The ML-estimated volume per atom of NaHgVO4 takes the value 13.64 Å³.
The room-temperature ML-estimated volume per atom of MnW comes to 14.33 Å³.
TlCuErSe₃ has an ML-estimated atomic volume that is 24.6 Å³.
Near room temperature, the ML-estimated volume per atom of Sr₃Ca₂Fe₂O₅Se₂ is 17.54 Å³.